Estimated by a model fitted to DFT

- P63/mmc Mg(0001) on Fm-3m ScAs(100): ML-r²SCAN+rVV10 interface separation energy 1.13 J/m^2
- C2/m TaTe2(20-1) on Pm-3m YMg(111): ML-r²SCAN+rVV10 interface separation energy 1.72 J/m^2